# Properties predicted by machine learning for materials that may not exist

| formula | space group | functional | remark | result |
|---|---|---|---|---|
| Ir (001) in contact with ζ-Fe2N-structured V₂C (111) | - | ML-r²SCAN+rVV10 | this method failed a lab check | work of separation (WoS) 5.10 J/m2 |
| Co3 Pd4 Ru2 | C2/m | ML-r2SCAN meta-GGA | - | shear modulus 80 GPa |